Surrogate-model predictions for real and hypothetical materials (not simulated directly)

Q: What does ML-r2SCAN give for BaAgBiO6 (P-31c)?
A: The ion-clamped dielectric constant is 5.47.

Task: estimate the ML-r²SCAN and r²SCAN+rVV10 result for CsKSnHgSe4 (#37).
Answer: ion-clamped dielectric constant 5.43

Q: What does ML-HSE06 give for ScGaO3 (#74)?
A: The ion-clamped dielectric constant is 3.94.

Task: estimate the ML-HSE06 result for Nb3ICl7 (#156).
Answer: ion-clamped dielectric constant 5.49

Task: estimate the ML-HSE06 result for Mg2CSiN4 (#31).
Answer: ion-clamped dielectric constant 3.67

Task: estimate the ML-PBE0 result for Na6PbC2F16 (#99).
Answer: ion-clamped dielectric constant 1.86

Q: What does ML-HSE06 give for La2CoO4 (#217)?
A: The ion-clamped dielectric constant is 4.32.

Q: What does ML-r²SCAN+U and HSE06 give for CeMnTeO6 (#163)?
A: The ion-clamped dielectric constant is 4.39.

Task: estimate the ML-r²SCAN+U and HSE06 result for MnPdTeO6 (P312).
Answer: ion-clamped dielectric constant 5.59

Task: estimate the ML-r2SCAN result for K2Mn3I8 (#8).
Answer: ion-clamped dielectric constant 3.63

Q: What does ML-HSE06 give for RuC2NH2Br (P-1)?
A: The ion-clamped dielectric constant is 4.24.

Q: What does ML-HSE06 give for ScZn3As3 (#194)?
A: The ion-clamped dielectric constant is 13.4.